Estimated by a model fitted to DFT

formula	method	ideal work of separation [J m⁻²]
cubic YB<sub>6</sub>(110) with a monoclinic CuAl(001) overlayer	ML-r2SCAN+rVV10	2.77
tetragonal K<sub>2</sub>HgO<sub>2</sub>(001) with a trigonal HfSe<sub>2</sub>(0001) overlayer	ML-r2SCAN+rVV10	0.28